# Neural-network predictions (not calculations)

LiMgSiS (R-3m, rhombohedral), Fe<sub>Mg</sub> defect by ML-HSE06 (remark: further charges may be stable) → E(0/−1) - E<sub>VBM</sub> 1.11 eV
CaZn<sub>2</sub>As<sub>2</sub> (P-3m1, trigonal), As<sub>Ca</sub> defect by ML-HSE06 (remark: further charges may be stable) → E(0/−1) - E<sub>VBM</sub> 0.55 eV
Ag<sub>2</sub>MgGeO<sub>4</sub> (I-4, tetragonal), V<sub>Mg</sub> defect by ML-HSE06 (remark: further charges may be stable) → E(0/−1) - E<sub>VBM</sub> 0.70 eV
Ca3Al2Si3O12 (Ia-3d), Nb on Si's site by ML-HSE06 (remark: further charges may be stable) → E(0/−1) - E<sub>VBM</sub> 6.18 eV
lanthanum(III) oxide (P-3m1, trigonal), Ti<sub>La</sub> defect by ML-HSE06 (remark: further charges may be stable) → E(0/−1) - E<sub>VBM</sub> 4.80 eV
SrAg<sub>2</sub>SiS<sub>4</sub> (I222, orthorhombic), Dy<sub>Sr</sub> defect by ML-HSE06 (remark: further charges may be stable; 4f levels left out) → E(0/−1) - E<sub>VBM</sub> 1.50 eV
M-type terbium orthotantalate, Mg<sub>Tb</sub> defect by ML-r2SCAN with HSE06 band edges (remark: further charges may be stable; 4f levels left out) → E(0/−1) - E<sub>VBM</sub> 0.91 eV
CsNaTe (P4/nmm), N on Te's site by ML-r2SCAN+rVV10 with HSE06 band edges (remark: further charges may be stable) → E(0/−1) - E<sub>VBM</sub> 2.48 eV
ordered K<sub>0.4</sub>Li<sub>0.6</sub>Ta<sub>0.5</sub>Nb<sub>0.5</sub>O<sub>3</sub> (P-1, triclinic), Cl<sub>O</sub> defect by ML-DD-RSH-CAM (remark: further charges may be stable) → E(0/−1) - E<sub>VBM</sub> 5.28 eV
Sr3W2O9 (C2/c), interstitial H by ML-DD-RSH-CAM (remark: further charges may be stable) → E(0/−1) - E<sub>VBM</sub> 5.14 eV
Ge<sub>2</sub>SeO<sub>3</sub> (Cm, monoclinic), I<sub>Se</sub> defect by ML-HSE06 (remark: further charges may be stable) → E(0/−1) - E<sub>VBM</sub> 2.66 eV
BaTcTeO<sub>5</sub>F<sub>2</sub> (P2<sub>1</sub>/c, monoclinic), Tc<sub>Te</sub> defect by ML-r2SCAN with HSE06 band edges (remark: further charges may be stable) → E(0/−1) - E<sub>VBM</sub> 2.46 eV